Machine-learning estimates, not calculations

{"compound": "tetragonal YSi₂(001) deposited on PrSF(001)", "method": "ML-predicted r2SCAN+rVV10", "remark": "this method failed a lab check: work of separation", "separation work [J m⁻²]": 0.97}
{"compound": "Zr₂Se(100) deposited on YAlO₃(100)", "method": "ML-predicted r2SCAN+rVV10", "remark": "this method failed a lab check: work of separation", "separation work [J m⁻²]": 1.29}
{"compound": "I41md NbAs(001) on P213 ZrOS(100)", "method": "ML-predicted r2SCAN+rVV10", "remark": "this method failed a lab check: work of separation", "separation work [J m⁻²]": 2.25}
{"compound": "Fd-3m HfMo2(110) on P-4m2 Ga2AsP(112) [zincblende (110)]", "method": "ML-predicted r2SCAN+rVV10", "remark": "this method failed a lab check: work of separation", "separation work [J m⁻²]": 3.44}